These calculated values have been blurred a little, so none is exact.

Entry for Bi on Si's site next to Ge on Si's site in diamond cubic Si (Fd-3m): approximate DFT (r2SCAN) lowest calculated energy vs. the NN pair (charge +1, separation 4.52 Å) = 0.2 eV.
Evaluating the lowest calculated energy vs. the NN pair (charge +1, separation 4.52 Å) for the As–C complex (As_Si–C_Si) in Si with approximate DFT (r2SCAN) gives about -0.8 eV.
Note on the Ga–Y complex (Ga_Zr–Y_Zr) in baddeleyite (ZrO₂): lowest calculated energy vs. the NN pair (charge -2, separation 4.56 Å) with approximate DFT (r2SCAN) is about 0.23 eV.
Entry for the C–Ti complex (C_O–Ti_Hf) in monoclinic HfO₂ (P2₁/c): approximate DFT (r2SCAN) lowest calculated energy vs. the NN pair (charge -2, separation 4.36 Å) = 0.74 eV.
Here the lowest calculated energy vs. the NN pair (charge 0, separation 3.35 Å) for the Al–F complex (Al_Ge–F_O) in rutile GeO₂ (P4₂/mnm) is given by approximate DFT (r2SCAN) as -0.01 eV.
The predicted lowest calculated energy vs. the NN pair (charge 0, separation 4.56 Å) for the Cu–Ga complex (Cu_Zn–Ga_Zn) in ZnO, using approximate DFT (r2SCAN), is 0.3 eV.
The entry for Al on Si's site next to F on O's site in alpha-quartz SiO2 (P3221) records the approximate DFT (r2SCAN) lowest calculated energy vs. the NN pair (charge 0, separation 3.53 Å) as 1.1 eV.
For the N–N complex (N_O–N_O) in cubic Y₂O₃, approximate DFT (r2SCAN) gives the lowest calculated energy vs. the NN pair (charge -2, separation 4.24 Å) as about -0.37 eV.
The approximate DFT (r2SCAN) functional places the lowest calculated energy vs. the NN pair (charge +1, separation 4.52 Å) for the Sb–vacancy complex (Sb_Si–Va_Si) in Si at 1.21 eV.
Checked the approximate DFT (r2SCAN) lowest calculated energy vs. the NN pair (charge -2, separation 4.55 Å) for the N–N complex (N_O–N_O) in cubic Y₂O₃ (Ia-3) and got 0.0 eV.
System: the C–Mo complex (C_O–Mo_In) in bixbyite In₂O₃ (Ia-3) (remark: a level of C_O–Mo_In may be missing); functional: approximate DFT (r2SCAN); lowest calculated energy vs. the NN pair (charge +1, separation 4.31 Å): 1.94 eV.
Note on the Al–N complex (Al_Zn–N_O) in ZnO: lowest calculated energy vs. the NN pair (charge 0, separation 3.79 Å) with approximate DFT (r2SCAN) is 0.39 eV.
Using approximate DFT (r2SCAN), we find that the lowest calculated energy vs. the NN pair (charge 0, separation 4.7 Å) for the Al–N complex (Al_Zn–N_Se) in ZnSe is about 0.6 eV.
Based on approximate DFT (r2SCAN), the lowest calculated energy vs. the NN pair (charge +1, separation 4.52 Å) for the Sb–Sn complex (Sb_Si–Sn_Si) in Si is estimated at about 0.03 eV.
